Zn0.3125Cd0.6875Se/In0.375Al0.1875Ga0.4375As on InP(001)
functional: ML-HSE06 + spin-orbit coupling
remark: this method failed a lab check
valence band offset (first layer relative to the second layer): -0.7 eV

GaSb/GaAs1−xSbx (x = 0.875) interface on GaSb(110)
functional: ML-HSE06 + spin-orbit coupling
remark: this method failed a lab check
valence band offset (first layer relative to the second layer): 0.0 eV